Values estimated by a neural network for known or invented materials (not calculations):

Calculations on tetragonal Y2IrPdB in P4/mmm with ML-r2SCAN yield a plasma energy of 4.65 eV.
Calculations on Fe_{In} in monoclinic In7BN8 in Cm with ML-HSE06 (remark: further charges may be stable) yield an acceptor level (0/1−) above E_v of 1.30 eV.
Calculations on the monoclinic Sr2ZnTeO6 (51-2) surface in C2/m with ML-r2SCAN+U yield a surface formation energy of 1.19 J/m2.
With ML-r2SCAN, we obtain for the orthorhombic Y6Al3O (221) surface in Cmc21 a surface formation energy of 1.09 J/m2.
Calculations on orthorhombic Sr5P9 in Fdd2 with ML-HSE06 yield a predicted energy band gap of 0.08 eV.
With ML-HSE06, we obtain for Te_{As} in tetragonal NbO(AsO4) in P4/n (remark: further charges may be stable) a donor level (1+/0) above E_v of 3.86 eV.
With ML-G0W0 with spin-orbit coupling, we obtain for orthorhombic Ni3GeS5 in P212121 a predicted energy band gap of 0.88 eV.
Calculations on the triclinic LaY3Ti4Sb4O24 (101) surface in P1 (from the bulk band edges) with ML-r2SCAN yield an ionization energy of 7.14 eV.
Calculations on the fcc Pt(111)/TiO2(112) [I41/amd] contact with ML-r2SCAN+rVV10 with HSE06 band edges (remark: this method failed a lab check) yield an E_c − E_F at the interface of 0.57 eV.
With ML-r2SCAN+rVV10, we obtain for the (104) surface of SmCu2Sn2 in I4/mmm a surface formation energy of 1.07 J/m2.
With ML-r2SCAN, we obtain for YPb2 on a SiGe(001) substrate an interface energy per unit area of 0.24 J/m2.
With ML-r2SCAN+rVV10, we obtain for the Sb(01-12)/monolayer Bi2Se3 contact a work per unit area to rigidly separate the interface of 0.34 J/m2.